At the ML-DFT-r2SCAN level, AlHgLiTe₃ (P222₁) (temperature: 300) shows a mean lattice thermal conductivity with one isotope of each element at 300 K by the Boltzmann equation in r2SCAN of 0.8 W/(m K). According to ML-DFT-r2SCAN, MgZrZnAl (Pmmm) has a plasma frequency of 4.5 eV. According to ML-HSE06+SOC, the Si/InₓGa₁₋ₓAs (x = 0.1875) heterojunction, coherently strained to (001)-oriented Ge₀.₉Sn₀.₁ (remark: this method failed a lab check) has an electron barrier from the first layer into the second of 0.5 eV. At the ML-DFT-r2SCAN level, the (011) surface plane of Ga₄LiO₁₂TaZn₃ (C222) (from the bulk band edges) shows an ionization energy of 7.2 eV. According to ML-DFT-r2SCAN, the (011) surface plane of Cu₂Mo₂O₈Zn (P2₁/c) has a surface energy of 0.4 J/m2. According to ML-DFT-r2SCAN, LiNi₃V₃ (Cmmm) has a bulk modulus of 149 GPa. According to ML-DFT-r2SCAN, ordered SrSn₁.₅Ge₀.₅S₃ (Imm2) has an electronic permittivity by r2SCAN of 10. According to ML-DFT-r2SCAN, amorphous SiO₂/HfO₂ with a mixed-oxide dipole layer (50% Nb, 50% Sr) (remark: a learned potential made the glass; this method failed a lab check; the HfO2 is largely crystalline) has a threshold shift of -0.68 V. According to ML-HSE06 on a learned potential's paths, Mg migration by the interstitial mechanism in Mg4Te3Se (P-43m) (charge: 2, path: the easiest) has a migration barrier of 0.8 eV. According to ML-DFT-r2SCAN, the (010) surface plane of Bi₃CO₆ (Cm) (from the bulk band edges) has an ionization energy of 5.2 eV. At the ML-DFT-r2SCAN level, Cu₃TeU₃ (Fd3̄m) shows a predicted band gap of 0.0 eV. At the ML-DFT-r2SCAN level, CsMgSScSe₂ (P2/m) (calculated at 300 K) shows an isotopically pure lattice thermal conductivity of 1.9 W/(m K). According to ML-r2SCAN+rVV10, Br₆MgTi (P3̄1m) has a hole mass of 1.6 m_e. At the ML-DFT-r2SCAN level, Nb₂S₄Se₂V (R3m) shows a predicted band gap of 0.0 eV. At the ML-r2SCAN+rVV10 with HSE06 band edges level, a Pnma CaZrO₃ (001)/Pnma SrCO₃ (001) junction shows a valence offset (film less substrate) of 0.7 eV. According to ML-DFT-r2SCAN, O₇PSc₃ (P6̄m2) has a predicted band gap of 4.5 eV.